Surrogate-model predictions

formula, functional, work of separation W_sep [J/m²]
Sr (10-10)/Mo2N (001) junction, surrogate r2SCAN+rVV10, 1.72
Pm-3m VIr3(110) on Pm-3n Mo3Ge(100), surrogate r2SCAN+rVV10, 5.5
P6/mmm LaGa2(0001) on P6/mmm BaAg5(0001), surrogate r2SCAN+rVV10, 1.82
LuS (100)/W2C (010) junction, surrogate r2SCAN+rVV10, 2.66